All values below are estimates from a machine-learned model of what the named method would give, not calculations or measurements. Some random noise has been added.

Within ML-predicted r2SCAN, the segregation energy (negative when the best interface site is more stable than a site inside the semiconductor) for an extra Ni atom between lattice sites at the plane of contact between Y2Au and Ge(001) (remark: an idealized interface) comes to -1.96 eV.
The entry for a single As atom replacing Si at the interface of Si(110) with an overlayer of ErBi (remark: an idealized interface) records the ML-predicted r2SCAN minimum segregation energy (interface minus semiconductor interior, at the most favourable site) as about -1.53 eV.
The entry for the Hf3Si2/Ge(111) heterointerface hosting substitutional Si (remark: an idealized interface) records the ML-predicted r2SCAN bulk-to-interface transfer energy (dopant energy at the best interface site minus that in the semiconductor) as -0.5 eV.
The table lists the ML-predicted r2SCAN segregation energy for substitutional Te on the Si site at the boundary between Si(111) and a film of TiGe2 (remark: an idealized interface) as about -1.2 eV.
Result for Te on a host lattice site at the V3Pt (relaxed from COD 1538794)/Ge(111) interface (remark: an idealized interface), ML-predicted r2SCAN level, solute segregation energy (energy with the dopant at its preferred interface site less that with it in the semiconductor): -2.15 eV.
In ML-predicted r2SCAN, the interfacial dopant segregation energy associated with F at an interstitial site at the plane of contact between Hf3Ge2 (U3Si2 type) and Si(001) (remark: an idealized interface) is -1.94 eV.
The interface segregation energy that ML-predicted r2SCAN assigns to the Ni interstitial sitting between the Nb film and the Si(110) surface (remark: an idealized interface) is about -1.9 eV.
Method: ML-predicted r2SCAN; property: energy of segregation (dopant at the optimal interface site minus dopant in the semiconductor); structure: an interstitial Au atom at the boundary between SiGe(001) and a film of Au (remark: an idealized interface); value: -2.4 eV.
Applied to an interstitial Hf atom at the buried interface of V2H-covered Si(001) (remark: an idealized interface), ML-predicted r2SCAN gives the dopant segregation energy as -3.25 eV.
For C at a site normally held by Si at the interface between Er3Si5 and Si(110) (remark: an idealized interface), we find the ML-predicted r2SCAN interfacial segregation energy to be -0.7 eV.
For the dopant segregation energy of Co at an interstitial site located at the Si(110)/Au2Ga boundary (remark: an idealized interface), ML-predicted r2SCAN yields -1.36 eV.
At the ML-predicted r2SCAN level, the interfacial segregation energy for an extra Ni atom between lattice sites sitting between the AuCu3 film and the SiGe(001) surface (remark: an idealized interface) is -0.80 eV.
Applied to one N atom in an interstitial position where NbSi2 meets Ge(110) (remark: an idealized interface), ML-predicted r2SCAN gives the segregation energy (negative when the best interface site is more stable than a site inside the semiconductor) as -2.2 eV.
For the segregation energy (minimum dopant energy over interface sites minus its energy within the semiconductor) for the vanadium interstitial at the buried interface of NiSi-covered Ge(001) (remark: an idealized interface), the ML-predicted r2SCAN value is -2.1 eV.
What does ML-predicted r2SCAN give for the energy of segregation (dopant at the optimal interface site minus dopant in the semiconductor) of one P atom in place of a host Si atom at the SiGe(110) face beneath a layer of Ni3B (remark: an idealized interface)? -0.9 eV.
For a system consisting of a single Bi atom replacing Si at the buried interface of K (bcc)-covered Si(111) (remark: an idealized interface), the ML-predicted r2SCAN best-site segregation energy is -2.1 eV.
Result for the Nb_i defect at the buried interface of CoSi2-covered Ge(001) (remark: an idealized interface), ML-predicted r2SCAN level, interface segregation energy: about -3.9 eV.
